Calculated results with some random noise added

Formula, Symmetry, Case, Theory, Remark, Result
monoclinic HfO2, -, Nb_Hf-Sn_Hf pair, approximate HSE06, -, transition level below conduction band (+1/0) 2.23 eV
diamond cubic Si, -, one Co atom in an interstitial position and Ge on the Si sublattice on neighbouring sites, approximate HSE06, at or just beyond a band edge in HSE06, charge transition level (+1/0) below the conduction band minimum -0.08 eV
wurtzite AlN, -, Hf on Al's site next to S on N's site, approximate HSE06, -, CBM-referenced depth of ε(+1/0) 1.21 eV
α-Al2O3, -, nearest-neighbor pair of La on the Al site and substitutional Ge on the Al sublattice, approximate HSE06, some electrons of Ge_Al–La_Al(-3) may be the host's own, depth of the -1/-3 level below the CBM 0.48 eV
monoclinic ZrO2, -, 1NN complex of a single H interstitial with the H interstitial, approximate HSE06, -, transition level below conduction band (0/-2) 0.75 eV
zinc-blende GaAs, -, Cu on Ga's site next to Te on As's site, approximate HSE06, -, 0/-1 thermodynamic level below the CBM 1.16 eV
zinc-blende ZnS, -, H at an interstitial site next to Ag on the Zn sublattice, approximate HSE06, -, transition level below conduction band (0/-2) 0.2 eV
quartz (SiO2), P3221, complex of the Li_i defect and substitutional N on the O site at nearest-neighbour separation, approximate HSE06, -, +1/0 level below the conduction band minimum 5.16 eV
orthorhombic Si2N2O, -, nearest-neighbor pair of a vacancy on the N site and C substituting for N, approximate HSE06, C_N–v_N(+1) can rearrange into a lower defect; C_N–v_N(0) can rearrange into a lower defect; C_N–v_N can rearrange into a lower defect, transition level below conduction band (+1/0) 4.96 eV
hafnon (HfSiO4), -, complex of F at an O site and a missing Si atom, approximate HSE06, F_O–v_Si(+1) can rearrange into a lower defect; the host may rearrange around F_O–v_Si(+1); the host may rearrange around F_O–v_Si(0); F_O–v_Si can rearrange into a lower defect, transition level below conduction band (+1/0) 5.35 eV
4H-SiC, P63mc, first-neighbour pair formed by one C atom in place of a host Si atom and Ti substituting for Si, approximate HSE06, -, distance of the 0/-1 level below the conduction band 0.66 eV
zircon (ZrSiO4), -, P_Si-H_i complex, approximate HSE06, -, charge transition level (0/-2) below the conduction band minimum 0.6 eV
c-In2O3, -, C substituting for O with the W_In substitutional defect as its nearest neighbour, approximate HSE06, the host may rearrange around C_O–W_In(+8); C_O–W_In(+8) may not be converged; C_O–W_In(+7) has rearranged away from the named sites; the host may rearrange around C_O–W_In(+7); C_O–W_In(+7) may not be converged; a level of C_O–W_In may be missing, depth of the +8/+7 level below the CBM 2.47 eV
wurtzite GaN, -, nearest-neighbor pair of a V_Ga vacancy and a Si_Ga substitution, approximate HSE06, -, +1/0 transition level relative to the CBM (downward) 2.42 eV